Learned estimates of DFT results for materials that may not exist:

film of Be4B on AlGaN2(0001) by ML-DFT-r2SCAN -> γ_int -0.17 J m⁻²
In0.375Al0.625As/Al0.375Ga0.625Sb heterojunction grown on GaSb(001) by ML-HSE06 + spin-orbit coupling (remark: this method failed a lab check) -> valence band offset (In0.375Al0.625As relative to Al0.375Ga0.625Sb) -0.57 eV
a-Si0.42Al0.23Ba0.23Sr0.12O0.514N0.681 by ML-DFT-r2SCAN (remark: a learned potential made the glass) -> low-frequency dielectric constant 11.6
CoMnB2 (Pmn2_1, no. 31) by ML-DFT-r2SCAN (remark: without LO-TO splitting) -> top zone-centre optical mode 758 cm⁻¹
Ag2Sn7Bi4 (C2/m) by ML-r2SCAN+rVV10 -> predicted E_gap 0.00 eV
Ta4C3Se2 (P-3m1, no. 164) by ML-DFT-r2SCAN -> G 51 GPa
Be2Sr2As3 (I213), (100) surface by ML-DFT-r2SCAN -> E_surf 0.61 J m⁻²
Ho2O2Se(01-11)/RbErS2(10-14) by ML-r2SCAN+rVV10 (remark: this method failed a lab check) -> interface separation energy 0.83 J m⁻²
largely disordered AgAl deposited on amorphous Al2O3 by ML-DFT-r2SCAN (remark: a learned potential made the glass; this method failed a lab check) -> WF_eff 3.74 eV
Zr4SrGe2C3 (0001) surface (P-3m1, no. 164) by ML-DFT-r2SCAN -> vacuum work function 2.83 eV
CdNa2Te2 (110) surface (Cmc2_1, no. 36) by ML-r2SCAN+rVV10 -> VBM depth below vacuum 4.85 eV
a-As42Ge35Te23 by ML-r2SCAN+rVV10 (remark: a learned potential made the glass) -> material density 5.21 g/cm³
TiO2(101) (I4_1/amd)/CaMg2As2(10-11) by ML-r2SCAN+rVV10 (remark: this method failed a lab check) -> interface separation energy 0.82 J m⁻²
MgBe2Ca2SrSi3 (010) surface (Cmcm, no. 63) by ML-DFT (LDA) -> vacuum work function 2.78 eV
a-Sb24Ga14Te42Se20 by ML-r2SCAN+rVV10 (remark: a learned potential made the glass) -> Young's modulus 22.4 GPa
Pd5Zn12Zr2Th3Hf (Pbam, no. 55) by ML-DFT-r2SCAN -> plasma frequency 2.80 eV
In2Eu4H (100) surface (I4_1/amd, no. 141) by ML-DFT-r2SCAN -> E_surf 0.69 J m⁻²
amorphous 45.9La2O3–38.5TiO2–13.3GeO2–2.2Al2O3 (mol%) by ML-r2SCAN with HSE06's shift (remark: a learned potential made the glass; this method failed a lab check) -> predicted Tauc optical gap 4.75 eV
LiAsSe2 (Pm, no. 6) by ML-DFT-r2SCAN -> G 15.8 GPa
Al2MgCa4Ge3O14 (P1, no. 1) by ML-DFT-r2SCAN (remark: without LO-TO splitting) -> top zone-centre optical mode 879 cm⁻¹
Si0.0625Ge0.9375/In0.4375Ga0.5625P heterojunction grown on Si0.0625Ge0.9375(110) by ML-HSE06 + spin-orbit coupling (remark: this method failed a lab check) -> conduction band offset (In0.4375Ga0.5625P relative to Si0.0625Ge0.9375) 0.25 eV
amorphous 44.4SiO2–38.6BaO–17Na2O (mol%) by ML-DFT-r2SCAN (remark: a learned potential made the glass) -> low-frequency dielectric constant 9.9
Zr2CaF10 (C2/c, no. 15) by ML-DFT-r2SCAN -> electron effective mass 5.2 m₀
ML PtS2/AuIn2(111) interface by ML-r2SCAN+rVV10 -> unrelaxed interfacial cleavage energy 0.61 J m⁻²
Si3Ge(112) [diamond structure (110)]/CuAlS2(101) junction by ML-r2SCAN+rVV10 with HSE06 band edges -> valence band offset (Si3Ge relative to CuAlS2) 1.28 eV
ZnSO3 (Pa-3, no. 205) by ML-DFT-r2SCAN -> average linear thermal expansion coefficient at 300 K 14.5 ppm/°C
amorphous Fe47Ge30Si23 oxide by ML-DFT-r2SCAN (remark: a learned potential made the glass) -> low-frequency dielectric constant 7.9
a-Ge56As17Se27 by ML-r2SCAN+D3 (remark: a learned potential made the glass) -> ΔEf -0.02 eV per atom
Co76P11B8W5 metallic glass by ML-DFT-r2SCAN (remark: a learned potential made the glass) -> energy of formation 0.00 eV per atom
Sc in Ir at 900 K by ML-DFT-r2SCAN -> Gibbs energy of GB segregation -0.57 eV
Si0.25Ge0.75/Si0.65625Ge0.25Sn0.09375 heterojunction grown on Ge(110) by ML-HSE06 + spin-orbit coupling (remark: this method failed a lab check) -> valence band offset (Si0.25Ge0.75 relative to Si0.65625Ge0.25Sn0.09375) 0.18 eV
AlInCd2Cs2Te6 (C2/c, no. 15) by ML-DFT-r2SCAN -> average lattice thermal conductivity κL at 300 K without isotope scattering (Boltzmann transport equation, r2SCAN) 0.259 W/(m·K)